Estimated by a model fitted to DFT

wurtzite AlN (P63mc), O on N's site next to Zr on Al's site by ML-hybrid DFT (HSE06) -> association energy for (O_N-Zr_Al)⁺² from O_N⁺¹ + Zr_Al⁺¹ (isolated defects minus complex) -0.6 eV
diamond cubic Si (Fd-3m), Nb on Si's site next to Sb on Si's site by estimated hybrid DFT (HSE06) (remark: shallow levels aren't counted) -> (+2/+1) charge transition level above the VBM 0.53 eV
monoclinic indium gallium zinc oxide (P2/m, #10), Lu–vacancy complex (Lu_Ga–V_O), an ordered alloy by ML-estimated hybrid DFT (HSE06) -> association energy for (Lu_Ga-V_O)⁺² from Lu_Ga⁰ + V_O⁺² (isolated defects minus complex) 0.1 eV
MgO (Fm-3m), Ge migration by the vacancy mechanism, rock-salt, on Mg's site, paired with a vacancy of Mg, charge -2 by ML-estimated DFT (r2SCAN) -> migration barrier 2.25 eV